Estimates for ideal, clean interfaces

{"compound": "YScO3(110) [Pnma] covered by Ti3Al(10-10) [P63/mmc]", "method": "surrogate r²SCAN+rVV10", "remark": "this method failed a lab check: work of separation", "separation work [J m⁻²]": 2.53}
{"compound": "CaIn2P2(10-10) [P63/mmc] covered by CuInSe2(110) [I-42d]", "method": "surrogate r²SCAN+rVV10", "separation work [J m⁻²]": 0.49}
{"compound": "WSi2(001) [I4/mmm] covered by Ir3Si4(100) [Pnma]", "method": "surrogate r²SCAN+rVV10", "separation work [J m⁻²]": 3.29}
{"compound": "CuZn(110) coating on Ta2Si(101)", "method": "surrogate r²SCAN+rVV10", "remark": "this method has passed no lab check, and failed one on pairs that react", "ideal work of separation (W_sep) [J m⁻²]": 3.54}
{"compound": "TbZn(110) [Pm-3m] covered by MoO2(100) [P42/mnm]", "method": "surrogate r²SCAN+rVV10", "separation work [J m⁻²]": 3.21}
{"compound": "In(110) [I4/mmm] covered by Nb3Si(100) [P42/n]", "method": "surrogate r²SCAN+rVV10", "separation work [J m⁻²]": 2.56}
{"compound": "Zn(0001) [P63/mmc] covered by YZn(100) [Pm-3m]", "method": "surrogate r²SCAN+rVV10", "separation work [J m⁻²]": 2.37}
{"compound": "TiRe(110) [Pm-3m] covered by NdGa2(0001) [P6/mmm]", "method": "surrogate r²SCAN+rVV10", "separation work [J m⁻²]": 3.49}